Output of a DFT surrogate for real and hypothetical materials (not simulated directly)

Within an ML model of a dielectric-dependent hybrid + SOC, the interface of KxNa1−xNbO3 (x = 0.5) with NaTaxNb1−xO3 (x = 0.5), (001) orientation, at the in-plane lattice constant of K0.5Ag0.5TaO3 (remark: this method failed a lab check) is found to have a VBO (K0.5Na0.5NbO3 relative to NaTa0.5Nb0.5O3) of 0.13 eV.
Within an ML model of a dielectric-dependent hybrid + SOC, the interface of BaZrO3 with SrxPb1−xHfO3 (x = 0.5), (001) orientation, at the in-plane lattice constant of BiScO3 (remark: this method failed a lab check) is found to have a VBO (BaZrO3 relative to Sr0.5Pb0.5HfO3) of -1.22 eV.
the interface of β-AlxIn1−xGaO3 (x = 0.75) with β-(AlxGa1−x)2O3 (x = 0.375), (001) orientation, at the in-plane lattice constant of β-In2O3 was studied in an ML model of a dielectric-dependent hybrid + SOC (remark: this method failed a lab check), where its VBO (β-Al0.75In0.25GaO3 relative to β-Al0.75Ga1.25O3) equals 0.05 eV.
Within an ML model of a dielectric-dependent hybrid + SOC, the interface of NaTaO3 with LaxBi1−xGaO3 (x = 0.5), (001) orientation, at the in-plane lattice constant of PbTiO3 (remark: this method failed a lab check) is found to have a VBO (NaTaO3 relative to La0.5Bi0.5GaO3) of -0.78 eV.
Within an ML model of a dielectric-dependent hybrid + SOC, the interface of PbSnxTi1−xO3 (x = 0.75) with CaZrxGe1−xO3 (x = 0.5), (001) orientation, at the in-plane lattice constant of PbTiO3 (remark: this method failed a lab check) is found to have a VBO (PbSn0.75Ti0.25O3 relative to CaZr0.5Ge0.5O3) of 1.09 eV.
the interface of PbZrxTi1−xO3 (x = 0.5) with BaxSr1−xHfO3 (x = 0.5), (001) orientation, at the in-plane lattice constant of KNb0.5Sb0.5O3 was studied in an ML model of a dielectric-dependent hybrid + SOC (remark: this method failed a lab check), where its VBO (PbZr0.5Ti0.5O3 relative to Ba0.5Sr0.5HfO3) equals 1.33 eV.
the interface of NaSbO3 with LaAlO3, (001) orientation, at the in-plane lattice constant of KTaO3 was studied in an ML model of a dielectric-dependent hybrid + SOC (remark: this method failed a lab check), where its VBO (NaSbO3 relative to LaAlO3) equals -0.66 eV.
the interface of β-AlInxGa1−xO3 (x = 0.25) with β-AlGaO3, (−201) orientation, at the in-plane lattice constant of β-Al0.5Ga1.5O3 was studied in an ML model of a dielectric-dependent hybrid + SOC (remark: this method failed a lab check), where its VBO (β-AlIn0.25Ga0.75O3 relative to β-AlGaO3) equals 0.20 eV.
the interface of β-Al0.25In0.25Ga1.5O3 with β-(InxGa1−x)2O3 (x = 0.125), (010) orientation, at the in-plane lattice constant of β-Al1.25Ga0.75O3 was studied in an ML model of a dielectric-dependent hybrid + SOC (remark: this method failed a lab check), where its VBO (β-Al0.25In0.25Ga1.5O3 relative to β-In0.25Ga1.75O3) equals 0.05 eV.
Within an ML model of a dielectric-dependent hybrid + SOC, the interface of BaxPb1−xSnO3 (x = 0.5) with SrSnO3, (001) orientation, at the in-plane lattice constant of BaSn0.25Ti0.75O3 (remark: this method failed a lab check) is found to have a VBO (Ba0.5Pb0.5SnO3 relative to SrSnO3) of 0.70 eV.
the interface of β-Al1.25In0.25Ga0.5O3 with β-Al0.75In0.5Ga0.75O3, (−201) orientation, at the in-plane lattice constant of β-Al0.75Ga1.25O3 was studied in an ML model of a dielectric-dependent hybrid + SOC (remark: this method failed a lab check), where its VBO (β-Al1.25In0.25Ga0.5O3 relative to β-Al0.75In0.5Ga0.75O3) equals -0.44 eV.
Within an ML model of a dielectric-dependent hybrid + SOC, YScO3/La0.5Bi0.5Ga0.25Sc0.75O3 on SrTiO3(001) (remark: this method failed a lab check) is found to have a VBO (YScO3 relative to La0.5Bi0.5Ga0.25Sc0.75O3) of -0.86 eV.
the interface of NaTaO3 with PbHfxSn1−xO3 (x = 0.25), (001) orientation, at the in-plane lattice constant of LaGaO3 was studied in an ML model of a dielectric-dependent hybrid + SOC (remark: this method failed a lab check), where its VBO (NaTaO3 relative to PbHf0.25Sn0.75O3) equals -0.99 eV.
the interface of KNbO3 with BiAlO3, (001) orientation, at the in-plane lattice constant of SrTiO3 was studied in an ML model of a dielectric-dependent hybrid + SOC (remark: this method failed a lab check), where its VBO (KNbO3 relative to BiAlO3) equals -0.57 eV.
Within an ML model of a dielectric-dependent hybrid + SOC, LaScO3/PbTiO3 on SrTiO3(001) (remark: this method failed a lab check) is found to have a VBO (LaScO3 relative to PbTiO3) of -1.06 eV.
the interface of LaxBi1−xScO3 (x = 0.5) with CaSnO3, (001) orientation, at the in-plane lattice constant of KTaO3 was studied in an ML model of a dielectric-dependent hybrid + SOC (remark: this method failed a lab check), where its VBO (La0.5Bi0.5ScO3 relative to CaSnO3) equals 1.64 eV.
Within an ML model of a dielectric-dependent hybrid + SOC, the interface of CaxPb1−xHfO3 (x = 0.5) with Sr0.5Pb0.5Zr0.5Ti0.5O3, (001) orientation, at the in-plane lattice constant of Sr0.5Pb0.5Zr0.25Ti0.75O3 (remark: this method failed a lab check) is found to have a VBO (Ca0.5Pb0.5HfO3 relative to Sr0.5Pb0.5Zr0.5Ti0.5O3) of 0.19 eV.
Within an ML model of a dielectric-dependent hybrid + SOC, the interface of AgNbO3 with LaScO3, (001) orientation, at the in-plane lattice constant of Ba0.5Ca0.5HfO3 (remark: this method failed a lab check) is found to have a VBO (AgNbO3 relative to LaScO3) of 0.84 eV.
the interface of BaxCa1−xGeO3 (x = 0.5) with CaxPb1−xSnO3 (x = 0.5), (001) orientation, at the in-plane lattice constant of KTaO3 was studied in an ML model of a dielectric-dependent hybrid + SOC (remark: this method failed a lab check), where its VBO (Ba0.5Ca0.5GeO3 relative to Ca0.5Pb0.5SnO3) equals -0.68 eV.
Within an ML model of a dielectric-dependent hybrid + SOC, the interface of SrSnO3 with BaxSr1−xHfO3 (x = 0.5), (001) orientation, at the in-plane lattice constant of Ba0.5Pb0.5TiO3 (remark: this method failed a lab check) is found to have a VBO (SrSnO3 relative to Ba0.5Sr0.5HfO3) of -0.29 eV.
Ba0.5Pb0.5ZrO3/BaSnO3 on BaSn0.5Ge0.5O3(001) was studied in an ML model of a dielectric-dependent hybrid + SOC (remark: this method failed a lab check), where its VBO (Ba0.5Pb0.5ZrO3 relative to BaSnO3) equals 1.24 eV.
Within an ML model of a dielectric-dependent hybrid + SOC, the interface of NaTaO3 with BaxPb1−xSnO3 (x = 0.5), (001) orientation, at the in-plane lattice constant of KTaO3 (remark: this method failed a lab check) is found to have a VBO (NaTaO3 relative to Ba0.5Pb0.5SnO3) of -0.31 eV.
La0.5Bi0.5ScO3/PbTiO3 on Ba0.5Sr0.5Hf0.25Sn0.75O3(001) was studied in an ML model of a dielectric-dependent hybrid + SOC (remark: this method failed a lab check), where its VBO (La0.5Bi0.5ScO3 relative to PbTiO3) equals -0.29 eV.
the interface of SrxPb1−xHfO3 (x = 0.5) with BaSnO3, (001) orientation, at the in-plane lattice constant of PbHf0.75Ti0.25O3 was studied in an ML model of a dielectric-dependent hybrid + SOC (remark: this method failed a lab check), where its VBO (Sr0.5Pb0.5HfO3 relative to BaSnO3) equals 1.43 eV.
the interface of β-(AlxGa1−x)2O3 (x = 0.375) with β-Al0.25In0.5Ga1.25O3, (010) orientation, at the in-plane lattice constant of β-Al0.25In0.25Ga1.5O3 was studied in an ML model of a dielectric-dependent hybrid + SOC (remark: this method failed a lab check), where its VBO (β-Al0.75Ga1.25O3 relative to β-Al0.25In0.5Ga1.25O3) equals -0.09 eV.
Within an ML model of a dielectric-dependent hybrid + SOC, the interface of La0.5Y0.5Al0.5Sc0.5O3 with BaxPb1−xSnO3 (x = 0.5), (001) orientation, at the in-plane lattice constant of Ba0.5Ca0.5TiO3 (remark: this method failed a lab check) is found to have a VBO (La0.5Y0.5Al0.5Sc0.5O3 relative to Ba0.5Pb0.5SnO3) of -0.21 eV.
Ba0.5Sr0.5Hf0.75Ti0.25O3/Ba0.5Pb0.5SnO3 on K0.5Na0.5Ta0.25Nb0.75O3(001) was studied in an ML model of a dielectric-dependent hybrid + SOC (remark: this method failed a lab check), where its VBO (Ba0.5Sr0.5Hf0.75Ti0.25O3 relative to Ba0.5Pb0.5SnO3) equals -0.40 eV.
Within an ML model of a dielectric-dependent hybrid + SOC, the interface of LaxY1−xScO3 (x = 0.5) with SrxPb1−xTiO3 (x = 0.5), (001) orientation, at the in-plane lattice constant of SrTiO3 (remark: this method failed a lab check) is found to have a VBO (La0.5Y0.5ScO3 relative to Sr0.5Pb0.5TiO3) of -1.04 eV.
Within an ML model of a dielectric-dependent hybrid + SOC, the interface of CaSnO3 with Ba0.5Pb0.5Zr0.5Ge0.5O3, (001) orientation, at the in-plane lattice constant of KTaO3 (remark: this method failed a lab check) is found to have a VBO (CaSnO3 relative to Ba0.5Pb0.5Zr0.5Ge0.5O3) of -1.30 eV.
Within an ML model of a dielectric-dependent hybrid + SOC, the interface of β-AlxIn1−xGaO3 (x = 0.5) with β-(AlxGa1−x)2O3 (x = 0.75), (010) orientation, at the in-plane lattice constant of β-Al0.5Ga1.5O3 (remark: this method failed a lab check) is found to have a VBO (β-Al0.5In0.5GaO3 relative to β-Al1.5Ga0.5O3) of 0.41 eV.
the interface of BaxCa1−xHfO3 (x = 0.5) with LaxBi1−xScO3 (x = 0.5), (001) orientation, at the in-plane lattice constant of LaGaO3 was studied in an ML model of a dielectric-dependent hybrid + SOC (remark: this method failed a lab check), where its VBO (Ba0.5Ca0.5HfO3 relative to La0.5Bi0.5ScO3) equals -1.41 eV.
Within an ML model of a dielectric-dependent hybrid + SOC, the interface of LaAlxSc1−xO3 (x = 0.5) with CaHfO3, (001) orientation, at the in-plane lattice constant of KTa0.5Sb0.5O3 (remark: this method failed a lab check) is found to have a VBO (LaAl0.5Sc0.5O3 relative to CaHfO3) of 0.48 eV.